Estimates, from a fitted model

Recall: the ML-estimated lattice thermal conductivity of Ca3AlSb3 is 2.1 W/(m K).